RhAsO4 in #141 by ML-r²SCAN → average lattice thermal conductivity κL at 300 K without isotope scattering (Boltzmann transport equation, r2SCAN) 20.2 W/mK
Pt2SnS6 in #12, temperature: 300 by ML-r²SCAN+rVV10 → average lattice thermal conductivity κL at 300 K without isotope scattering (Boltzmann transport equation, r2SCAN) 34 W/mK